ML-DFT (r2SCAN) predicts that tetragonal ZnInGaS4 (I-4, No. 82) has an electronic dielectric constant of 5.44. ML-hybrid DFT (HSE06) gives lutetium-site magnesium (Mg_Lu) in tetragonal LuO(NO3) (I-4, No. 82) (remark: further charges may be stable) a (0/1-) defect level above the top of the valence band of 1.19 eV.